Values estimated by a neural network for materials that may not exist (not simulated directly).

When the interface of In₀.₁₂₅Ga₀.₈₇₅N with Al₀.₉₃₇₅Ga₀.₀₆₂₅N, pseudomorphic on AlN(0001) is calculated with ML-HSE06 + SOC (remark: this method failed a lab check), the electron barrier from In₀.₁₂₅Ga₀.₈₇₅N into Al₀.₉₃₇₅Ga₀.₀₆₂₅N is 1.68 eV.

When the interface of In₀.₄₃₇₅Al₀.₅₆₂₅As with AlAs, pseudomorphic on InP(001) is calculated with ML-HSE06 + SOC (remark: this method failed a lab check), the electron barrier from In₀.₄₃₇₅Al₀.₅₆₂₅As into AlAs is 0.01 eV.

When Al0.1875Ga0.8125Sb/InSb on GaSb(001) is calculated with ML-HSE06 + SOC (remark: this method failed a lab check), the electron barrier from Al₀.₁₈₇₅Ga₀.₈₁₂₅Sb into InSb is -0.28 eV.

We ran ML-HSE06 + SOC on the interface of Zn₀.₆₈₇₅Cd₀.₃₁₂₅Se with Al₀.₆₈₇₅Ga₀.₃₁₂₅As₀.₉₃₇₅P₀.₀₆₂₅, pseudomorphic on Zn₀.₄₃₇₅Mg₀.₅₆₂₅Se(001) (remark: this method failed a lab check) and found that its electron barrier from Zn₀.₆₈₇₅Cd₀.₃₁₂₅Se into Al₀.₆₈₇₅Ga₀.₃₁₂₅As₀.₉₃₇₅P₀.₀₆₂₅ is 0.53 eV.

When the interface of In₀.₀₆₂₅Al₀.₅Ga₀.₄₃₇₅As₀.₈₇₅P₀.₁₂₅ with In₀.₈₁₂₅Al₀.₁₈₇₅P, pseudomorphic on InP(001) is calculated with ML-HSE06 + SOC (remark: this method failed a lab check), the electron barrier from In₀.₀₆₂₅Al₀.₅Ga₀.₄₃₇₅As₀.₈₇₅P₀.₁₂₅ into In₀.₈₁₂₅Al₀.₁₈₇₅P is -0.16 eV.

We ran ML-HSE06 + SOC on InSb/In0.75Ga0.25As0.1875P0.8125 on InP(001) (remark: this method failed a lab check) and found that its electron barrier from InSb into In₀.₇₅Ga₀.₂₅As₀.₁₈₇₅P₀.₈₁₂₅ is -0.10 eV.

When MgS0.375Se0.625/In0.25Al0.75As0.875Sb0.125 on GaSb(110) is calculated with ML-HSE06 + SOC (remark: this method failed a lab check), the electron barrier from MgS₀.₃₇₅Se₀.₆₂₅ into In₀.₂₅Al₀.₇₅As₀.₈₇₅Sb₀.₁₂₅ is -0.26 eV.

When the interface of Si₀.₈₄₃₇₅Ge₀.₁₅₆₂₅ with Hg₀.₄₃₇₅Zn₀.₄₃₇₅Cd₀.₁₂₅S, pseudomorphic on Ge(110) is calculated with ML-HSE06 + SOC (remark: this method failed a lab check), the electron barrier from Si₀.₈₄₃₇₅Ge₀.₁₅₆₂₅ into Hg₀.₄₃₇₅Zn₀.₄₃₇₅Cd₀.₁₂₅S is -0.45 eV.

We ran ML-HSE06 + SOC on the interface of AlSb with In₀.₁₈₇₅Al₀.₈₁₂₅As₀.₃₇₅Sb₀.₆₂₅, pseudomorphic on InP(001) (remark: this method failed a lab check) and found that its electron barrier from AlSb into In₀.₁₈₇₅Al₀.₈₁₂₅As₀.₃₇₅Sb₀.₆₂₅ is 0.06 eV.

When the interface of In₀.₃₁₂₅Al₀.₆₈₇₅N with Mg₀.₃₇₅Zn₀.₆₂₅O, pseudomorphic on ZnO(0001) is calculated with ML-HSE06 + SOC (remark: this method failed a lab check), the electron barrier from In₀.₃₁₂₅Al₀.₆₈₇₅N into Mg₀.₃₇₅Zn₀.₆₂₅O is 0.31 eV.

We ran ML-HSE06 + SOC on the interface of In₀.₁₈₇₅Al₀.₈₁₂₅As₀.₈₇₅Sb₀.₁₂₅ with In₀.₄₃₇₅Al₀.₅₆₂₅As₀.₃₇₅P₀.₆₂₅, pseudomorphic on In₀.₃₇₅Al₀.₆₂₅As(001) (remark: this method failed a lab check) and found that its electron barrier from In₀.₁₈₇₅Al₀.₈₁₂₅As₀.₈₇₅Sb₀.₁₂₅ into In₀.₄₃₇₅Al₀.₅₆₂₅As₀.₃₇₅P₀.₆₂₅ is -0.14 eV.

When the interface of In₀.₁₈₇₅Ga₀.₈₁₂₅As with In₀.₁₈₇₅Al₀.₈₁₂₅As₀.₂₅P₀.₇₅, pseudomorphic on GaAs(001) is calculated with ML-HSE06 + SOC (remark: this method failed a lab check), the electron barrier from In₀.₁₈₇₅Ga₀.₈₁₂₅As into In₀.₁₈₇₅Al₀.₈₁₂₅As₀.₂₅P₀.₇₅ is 0.15 eV.